YGa2(10-11) on an AlN(11-20) substrate | ML-r²SCAN+rVV10 (remark: this method failed a lab check) | interface separation energy: 1.57 J/m2
ThO2(111) on a Sr3V2O8(0001) substrate | ML-r²SCAN+rVV10 (remark: this method failed a lab check) | interface separation energy: 0.77 J/m2